Surrogate-model predictions

Si3Ge (110) [diamond structure (100)]/VFeSb (100) by ML-predicted r2SCAN+rVV10 -> W_sep 3.11 J/m2
Pm-3m CsPbF3(110) on R-3c AlF3(10-14) by ML-predicted r2SCAN+rVV10 -> W_sep 1.3 J/m2
InP (110)/NaHF2 (01-12) by ML-predicted r2SCAN+rVV10 -> W_sep 0.35 J/m2
Ir (111)/AuSn4 (010) by ML-predicted r2SCAN+rVV10 -> W_sep 2.89 J/m2
Ir (111)/Ba3SnO (111) by ML-predicted r2SCAN+rVV10 -> W_sep 2.83 J/m2
Pnma IrSi(011) on P63mc CdS(11-20) by ML-predicted r2SCAN+rVV10 (remark: this method failed a lab check: work of separation) -> W_sep 1.24 J/m2
Ti (10-11)/Ni3Sn4 (100) by ML-predicted r2SCAN+rVV10 -> W_sep 3.91 J/m2
Co2FeAl (100)/ZrPtGe (001) by ML-predicted r2SCAN+rVV10 -> W_sep 3.95 J/m2
TaAs2 (10-1)/InTe (100) by ML-predicted r2SCAN+rVV10 -> W_sep 0.71 J/m2
Cr (110) in contact with ScB2 (10−11) by ML-predicted r2SCAN+rVV10 (remark: this method has passed no lab check, and failed one on pairs that react) -> W_sep 3.72 J/m2
P213 PdGa(100) on R-3m Pt3Te4(0001) by ML-predicted r2SCAN+rVV10 -> W_sep 1.05 J/m2
Sr (111) in contact with NbC (001) by ML-predicted r2SCAN+rVV10 (remark: this method has passed no lab check, and failed one on pairs that react) -> W_sep 1.44 J/m2
P63/mmc Be(0001) on P-3m1 TiTe2(0001) by ML-predicted r2SCAN+rVV10 -> W_sep 0.43 J/m2
P6/mmm YbSi2(10-11) on P63/mmc Pr(0001) by ML-predicted r2SCAN+rVV10 -> W_sep 2.06 J/m2
InF3 (10-14)/GeF2 (100) by ML-predicted r2SCAN+rVV10 -> W_sep 0.97 J/m2
NaTmS2 (0001)/TlInS2 (0001) by ML-predicted r2SCAN+rVV10 -> W_sep 0.93 J/m2
CsAgO (101)/Ba5Nb4O15 (0001) by ML-predicted r2SCAN+rVV10 -> W_sep 0.62 J/m2
CuAu3 (111)/fcc Co (111) by ML-predicted r2SCAN+rVV10 -> W_sep 3.15 J/m2
SmRh (110)/Cs2SnCl6 (100) by ML-predicted r2SCAN+rVV10 (remark: this method failed a lab check: work of separation) -> W_sep 0.46 J/m2
Ta2Se (001)/PtTe (0001) by ML-predicted r2SCAN+rVV10 -> W_sep 0.47 J/m2
Sc5Ge3 (10-10)/Hf (10-11) by ML-predicted r2SCAN+rVV10 -> W_sep 3.18 J/m2
Si3Ge (112) [diamond structure (110)]/Ge (110) by ML-predicted r2SCAN+rVV10 -> W_sep 2.95 J/m2
Pt3Sn (111) in contact with ScN (001) by ML-predicted r2SCAN+rVV10 (remark: this method failed its lab check) -> W_sep 1.55 J/m2
NbIr3 (111)/LaSF (001) by ML-predicted r2SCAN+rVV10 (remark: this method failed a lab check: work of separation) -> W_sep 1.99 J/m2
Cu(111) on HfO2(001) (tetragonal zirconia structure) by ML-predicted r2SCAN+rVV10 (remark: this method failed a lab check: a work of adhesion's change between two substrates) -> W_sep 0.85 J/m2
ZrCoBi (100)/NdOCl (001) by ML-predicted r2SCAN+rVV10 -> W_sep 0.6 J/m2
VB2 (10-11)/Nb3B4 (101) by ML-predicted r2SCAN+rVV10 -> W_sep 3.7 J/m2
P4/mmm TaRu(111) on R-3m SrCN2(01-12) by ML-predicted r2SCAN+rVV10 (remark: this method failed a lab check: work of separation) -> W_sep 1.65 J/m2
Bi4Se3 (0001)/CuAlTe2 (110) by ML-predicted r2SCAN+rVV10 (remark: this method failed a lab check: work of separation) -> W_sep 0.28 J/m2
Fm-3m LuN(100) on Fm-3m LaN(100) by ML-predicted r2SCAN+rVV10 -> W_sep 0.87 J/m2
Zr5Ge3 (0001)/La2O2Se (0001) by ML-predicted r2SCAN+rVV10 (remark: this method failed a lab check: work of separation) -> W_sep 1.73 J/m2
TmIn3 (110)/Rh (100) by ML-predicted r2SCAN+rVV10 -> W_sep 3.74 J/m2